{"compound": "orthorhombic BaCdScF7", "space_group": "Cmcm", "method": "ML-r2SCAN", "m_e* along c [m₀]": 0.70}
{"compound": "orthorhombic Rb2Be3SiAs4", "space_group": "C222", "method": "ML-r2SCAN", "energy offset of the second conduction band from the first [eV]": 0.57}
{"compound": "orthorhombic Y2Lu4Zr12Sc3C14", "space_group": "Cmmm", "method": "ML-r2SCAN", "universal anisotropic index": 0.41}
{"compound": "HgIn2GeAs4", "space_group": "I-42m", "method": "ML-r²SCAN+rVV10", "magnetization M [Bohr magnetons per atom]": 0.000}
{"compound": "monoclinic Mg2Al2Te5", "space_group": "C2", "method": "ML-HSE06", "estimated band gap with SOC [eV]": 2.38}
{"compound": "Se48Te7", "space_group": "C2", "method": "ML-HSE06", "estimated smallest direct band-gap energy E_g,dir [eV]": 1.67}
{"compound": "orthorhombic Al6Ga2Ni7Pt", "space_group": "Cmmm", "method": "ML-r2SCAN", "cell volume per atom [Å³/atom]": 12.3}
{"compound": "hexagonal TaNiZn", "space_group": "P6_3/mmc", "method": "ML-r2SCAN", "θ_D [K]": 374}